Al0.5Ga0.5As0.8125Sb0.1875/In0.1875Al0.75Ga0.0625As0.5625P0.4375 on a (110) GaAs substrate by ML-HSE06+SOC (remark: this method failed a lab check) → valence band lineup (Al0.5Ga0.5As0.8125Sb0.1875 measured from In0.1875Al0.75Ga0.0625As0.5625P0.4375) 0.67 eV
Sr2HgAs2 (Cmc21) by ML-r2SCAN+rVV10 (remark: without LO-TO splitting) → highest phonon wavenumber at q = 0 (without LO–TO splitting) 187 1/cm
LaInBi2 (P4/mmm) by ML-r2SCAN+rVV10 → enthalpy of formation -0.62 eV/atom
LaZn12 (I4/mmm) by ML-DFT (r2SCAN) → bulk modulus 89 GPa